Estimates, from a fitted model

For each compound: ML-estimated average atomic volume [Å^3]; ML-estimated formation enthalpy [eV/atom]; ML-estimated room-temperature thermal conductivity [W/(m K)]
C4Cl2FeO4: 18.5 -0.75 2.91
AgAs3PbS6: 23 -0.23 0.62
YbCe0.85Sm0.15Se3 (ytterbium cerium samarium selenide): 26 -2.06 0.83
EuClBr: 27 -2.61 1.03
NaCaC3F6: 13.3 -2.25 1.63
RbPrZnTe3 (rubidium praseodymium zinc telluride): 36 -1.24 0.80
Eu3Bi2O6: 17.0 -2.48 1.84
Sb13Co3 (R-3c): 24 -0.08 10.9